| Formula | Symmetry | System | Theory | Remark | Result |
|---|---|---|---|---|---|
| non-crystalline Si-Sr-Y-O (cation ratio Si:Sr:Y = 76:12:12) | - | - | ML-r2SCAN+rVV10 | a learned potential made the glass | Young's modulus 68 GPa |
| (01-12)-oriented cobalt silicofluoride surface | R-3 | from the bulk band edges | ML-HSE | - | ionization energy 9.5 eV |
| indium(101)/MoSSe monolayer (S side down) | - | - | ML-r2SCAN+rVV10 with HSE06 band edges | this method failed a lab check | electron barrier 0.2 eV |
| monoclinic titanium monoxide (001) contact on rhombohedral NaInSe<sub>2</sub>(01-12) | - | - | ML-r2SCAN+rVV10 with HSE06 band edges | this method failed a lab check | electron barrier -0.1 eV |
| non-crystalline Zn-Zr-O (cation ratio Zn:Zr = 80:20) | - | - | ML-r2SCAN+rVV10 | a learned potential made the glass | Young's modulus 98 GPa |
| sodium cerium gallium sulfide NaCeGa<sub>4</sub>S<sub>8</sub> | Fddd | - | ML-r²SCAN | - | shear modulus 22 GPa |
| HfTaCN | R-3m | - | ML-HSE | - | estimated band gap 0.0 eV |
| lead protactinium oxide Pb<sub>2</sub>Pa<sub>2</sub>O<sub>7</sub> | Fd-3m | - | ML-r2SCAN+rVV10 | - | shear modulus 57 GPa |